Neural-network predictions (not simulated directly):

an ML model of the study of a defect (r2SCAN, against HSE06's band edges) run on Ba2Y2O5 (C2/m, No. 12), phosphorus interstitial (remark: further charges may be stable) finished: energy of formation of the defect with the Fermi energy at the gap centre, in the growth limit that favours it = 2.3 eV
ML-DFT (r2SCAN) run on perovskite SrOsO3 (Pnma, No. 62), paired Os-on-Sr and Sr-on-Os antisites, charge: 0 finished: site-exchange energy for two neighboring atoms = 5.0 eV